Properties predicted by machine learning for materials that may not exist:

When ErCoZn [#62] is calculated with ML-r2SCAN meta-GGA, the elastic constant (C66) is 44.4 GPa. When MgMnZrS4 [#74] is calculated with ML-r2SCAN meta-GGA, the elastic constant (C66) is 11.5 GPa. We ran ML-r2SCAN meta-GGA on SrV2O6 [#62] and found that its elastic constant (C66) is 47.9 GPa. We ran ML-r2SCAN meta-GGA on NiRhCoGe2 [#119] and found that its elastic constant (C66) is 83.1 GPa. We ran ML-r2SCAN meta-GGA on LaY4Ta5Mn4Rh6 [#121] and found that its elastic constant (C66) is 51.9 GPa. When GeAs2O6 [#47] is calculated with ML-r2SCAN meta-GGA, the elastic constant (C66) is 43.9 GPa. When Nd2CuSi [#11] is calculated with ML-r2SCAN meta-GGA, the elastic constant (C66) is 36.7 GPa. We ran ML-r2SCAN+rVV10 on PdInTe2 [#115] and found that its elastic constant (C66) is 10.5 GPa. We ran ML-r2SCAN meta-GGA on LaNi2Pt2 [#129] and found that its elastic constant (C66) is 56.4 GPa. When MgSF6 [#2] is calculated with ML-r2SCAN meta-GGA, the elastic constant (C66) is 23.4 GPa. When YSrSi2Ga4 [#38] is calculated with ML-r2SCAN meta-GGA, the elastic constant (C66) is 51.6 GPa. We ran ML-r2SCAN meta-GGA on Cu2IrSb [#123] and found that its elastic constant (C66) is 72.0 GPa. We ran ML-r2SCAN meta-GGA on Mg12Ti10Nb5Pd15Pt12 [#123] and found that its elastic constant (C66) is 60.9 GPa. When ordered Sr0.5Ca0.5Ag [#38] is calculated with ML-r2SCAN meta-GGA, the elastic constant (C66) is 18.2 GPa. When Ba4PdMn3 [#25] is calculated with ML-r2SCAN meta-GGA, the elastic constant (C66) is 10.5 GPa. We ran ML-r2SCAN meta-GGA on ScPd2GaAl [#129] and found that its elastic constant (C66) is 47.2 GPa. When Ti4GaTl7 [#24] is calculated with ML-r2SCAN meta-GGA, the elastic constant (C66) is 34.1 GPa. We ran ML-r2SCAN+rVV10 on Sr3GeO4(O2) [#36] and found that its elastic constant (C66) is 24.6 GPa. When NaGeSi2BO8 [#14] is calculated with ML-r2SCAN+rVV10, the elastic constant (C66) is 45.3 GPa. We ran ML-r2SCAN meta-GGA on YGdIr2Ga4 [#38] and found that its elastic constant (C66) is 72.6 GPa. We ran ML-r2SCAN+U on Mn3Ga2H8 [C2/m] and found that its elastic constant (C66) is 24.0 GPa. We ran ML-r2SCAN meta-GGA on Hf2Co3Pt3 [#47] and found that its elastic constant (C66) is 136.0 GPa. We ran ML-PBEsol+U on CaCu3O8 [#8] and found that its elastic constant (C66) is 25.9 GPa. When PaPdPt4 [#123] is calculated with ML-r2SCAN meta-GGA, the elastic constant (C66) is 77.7 GPa.